Surrogate-model predictions

monoclinic ZrO2 (P21/c), Ni on Zr's site next to Ti on Zr's site | surrogate DFT-HSE06 (remark: shallow levels aren't counted) | Ec − ε(−3/−4): 0.1 eV